Cu8Co3In4Zn11 (P3m1, no. 156) by ML-r²SCAN -> interband ε2 (0.75 eV) 63
Mg33AlAgTeIr7 (P4/mmm, no. 123) by ML-r²SCAN -> interband ε2 (0.75 eV) 58